Approximate values: calculated results with some random noise added.

If you need the vacancy formation energy for Ga migration by the vacancy mechanism in Ir (Fm-3m, fcc, on Ir's site, paired with a vacancy of Ir), approximate r2SCAN meta-GGA gives about 1.6 eV.
For CaZrO3/PbHf0.75Ge0.25O3 on BiScO3(001), we find the approximate dielectric-dependent hybrid + spin-orbit coupling VBO (CaZrO$_3$ − PbHf$_{0.75}$Ge$_{0.25}$O$_3$) to be -0.8 eV.
Method: approximate r2SCAN with HSE06 band edges; property: electron injection barrier; structure: LaRh2 on InGaP2(001) (remark: this method failed its lab check); value: 0.62 eV.
For reference, the approximate r2SCAN meta-GGA metastable (-/2-) thermodynamic transition level above the valence band edge for the $\mathrm{F_{i}}$–$\mathrm{F_{i}}$ center in monoclinic zirconia (P2$_1$/c) is 0.85 eV.
The solute-vacancy binding energy (positive = attractive) obtained with approximate r2SCAN meta-GGA for migration of the $\mathrm{Pd_{W}}$–$\mathrm{Va_{W}}$ pair in W (tungsten) (Im-3m, bcc) is 0.66 eV.
Going by approximate r2SCAN+rVV10 with HSE06 band edges, the electron injection barrier for Sn(100) on BN(0001) (layered boron nitride structure) should be about 2.56 eV.
System: a cubic Sc$_3$InN(110)/cubic La$_2$Hf$_2$O$_7$(110) junction (remark: this method failed a lab check: work of separation); functional: approximate r2SCAN+rVV10; interface separation energy: about 1.13 J m⁻².
Approximate r2SCAN meta-GGA predicts the minimum energy found with respect to the nearest pair for charge -1 and defect–defect distance 3.61 Å for the $\mathrm{Mg_{Si}}$–$\mathrm{P_{C}}$ center in 4H-silicon carbide (P6$_3$mc) to be about 0.16 eV.
With exchange and correlation described by approximate r2SCAN meta-GGA, the barrier to migration in the [0 0 1] direction for migration of the $\mathrm{F_{O}}$–$\mathrm{Va_{O}}$ pair in GeO$_2$ (germanium dioxide) (P4$_2$/mnm, rutile, q = +3) (remark: The guest and the vacancy have formal charges of one sign, so they may repel, and be kept together only by the definition) is 1.50 eV.
